The following values are all machine-learning estimates of the named functional's results, rather than calculations or measurements. Some random noise has been added.

The binding energy E$_{b}$ (positive if bound) for neutral pair from neutral constituents obtained with ML-HSE06 for As on O's site next to interstitial Cl in ZrSiO4 (I41/amd) is 2.91 eV.
In the case of an interface between Hf and Ge (001) containing substitutional zinc on the Ge site (remark: an idealized interface), the dopant segregation energy (best interface site relative to the semiconductor interior, negative if the interface is preferred) from ML-r²SCAN is -1.25 eV.
The ML-HSE06 prediction for the binding energy Eb (neutral pair from neutral constituents, positive means attraction) of P on O's site next to interstitial Hf in rutile TiO2 (P42/mnm) is 1.1 eV.
Going by ML-HSE06, the binding energy (neutral pair from neutral constituents, positive = bound) for the vacancy-cadmium pair (v_As–Cd_Ga) in AsGa should be 2.3 eV.
Note that the ML-r²SCAN segregation energy (minimum dopant energy over interface sites minus its energy within the semiconductor) for the MoN/Si (110) heterointerface hosting a single chlorine interstitial (remark: an idealized interface) is -2.3 eV.
